Q: What does ML-r²SCAN give for thallium in silver at 600 K?
A: The free energy of segregation to grain boundaries is -0.2 eV.